Approximate values: calculated results with some random noise added.

In approximate DFT-r2SCAN, the segregation energy (from the interior of Si) associated with tellurium substituted for germanium or silicon at the interface of Si0.75Ge0.25 grown on Si(110) (1.19×10¹⁴ per cm²) (remark: the alloy is an ordered stand-in) is -0.1 eV.
Within approximate DFT-HSE06, the transition level below conduction band (+1/0) for Pt on Si's site next to interstitial Li in diamond cubic Si (Fd-3m) comes to 0.66 eV.
Approximate r²SCAN+rVV10 puts the work of separation for the FeSe2 (101) [Pnnm]/Ge (110) [Fd-3m] interface at 0.80 J/m².
The approximate HSE06 with spin–orbit coupling result for the electron barrier from the first layer into the second of Al0.75Ga0.25As0.8125Sb0.1875/In0.1875Al0.8125As on InP(001) is about -0.13 eV.
Approximate DFT-HSE06 predicts the migration barrier (along [0 0 1]) for diffusion of interstitial tantalum in tetragonal hafnium silicate (I4_1/amd, zircon-type, net charge +5) to be 1.11 eV.
Checked the approximate HSE06 with spin–orbit coupling hole barrier from the first layer into the second for the SiGe (Ge content 56.25%)/SiGe (Ge content 93.75%) heterojunction, pseudomorphic on Si0.0625Ge0.9375(001) and got about -0.26 eV.
What does approximate DFT-r2SCAN give for the upper bound on the migration barrier (in all three dimensions) of diffusion of interstitial bromine in cubic calcium fluoride (Fm-3m, fluorite-type, singly negative)? about 0.48 eV.
Entry for the V_O-Sc_Mg complex in B1 magnesium oxide: approximate DFT-HSE06 transition level above valence band (+3/+2) = about 2.12 eV.
The approximate DFT-r2SCAN prediction for the top of the highest hop in which the guest moves of migration of the Zr_Ti–V_Ti pair in hexagonal titanium (P6_3/mmc, hcp) is 0.26 eV.
In approximate DFT-r2SCAN, the top of the highest hop in which the guest moves associated with N migration by the vacancy mechanism in BeO (P63mc, wurtzite, on O's site, paired with a vacancy of O, charge -1) (remark: At the highest saddle the closed shell isn't the lowest electronic state) is 5.3 eV.
The value we adopt for the approximate DFT-r2SCAN migration barrier (within the (0 0 1) plane) of diffusion of interstitial magnesium in hexagonal molybdenum disulfide (P6_3/mmc, bulk 2H, doubly positive) is 0.96 eV.
In approximate DFT-HSE06, the binding energy (positive if they attract) (between neutral defects) associated with the H_i-Ti_Al complex in α-alumina (R-3c) is 1.1 eV.
Checked the approximate DFT-HSE06 binding energy (positive if they attract) (Ta_Hf(-2) + Y_Zr(-1) → Ta_Hf–Y_Zr(-3)) for the Y_Zr-Ta_Hf complex in monoclinic HZO (Pc, an ordered alloy) (remark: some electrons of Ta_Hf–Y_Zr(-3) may be the host's own) and got about 0.0 eV.
Based on approximate HSE06 with spin–orbit coupling, the electron barrier from the first layer into the second for the MgTe/Zn0.125Cd0.875Se0.25Te0.75 heterojunction, pseudomorphic on CdTe(110) is estimated at -1.46 eV.
For the transition level above valence band (+3/+1) for the Si_Hf-N_O complex in hafnon (hafnium silicate), the approximate DFT-r2SCAN value is about 0.9 eV.
